{"compound": "rhombohedral MgPtF6", "space_group": "R-3, #148", "system": "300 K", "method": "ML-r²SCAN", "phonon thermal conductivity of the isotopically pure crystal [W/m·K]": 9.8}
{"compound": "monoclinic ScRe2O6", "space_group": "P21/c, #14", "method": "ML-r²SCAN", "formation enthalpy [eV per atom]": -2.27}
{"compound": "cubic Cd7NiSe8", "space_group": "F-43m, #216", "system": "selenium vacancy diffusion, ion charge: -2, path: the easiest", "method": "ML-HSE06 on a learned potential's paths", "diffusion barrier [eV]": 1.15}
{"compound": "LuGa3O6", "space_group": "C2", "method": "ML-r²SCAN", "total (electronic + ionic) dielectric constant": 12.3}
{"compound": "K2Ba10Si4O19", "space_group": "P4/m", "method": "ML-r²SCAN", "average LTC at 300 K excluding isotope scattering, from r2SCAN Boltzmann transport calculations [W/m·K]": 0.97}
{"compound": "tetragonal Ca2Cu3Ga4Al", "space_group": "P-4m2, #115", "method": "ML-r²SCAN", "plasma frequency [eV]": 5.97}
{"compound": "triclinic C6H7IN2S", "space_group": "P-1, #2", "method": "ML-r2SCAN+rVV10", "B_0 [GPa]": 11.9}
{"compound": "triclinic TlIn3Al8P12", "space_group": "P1, #1", "method": "ML-r²SCAN", "r2SCAN high-frequency relative permittivity": 8.4}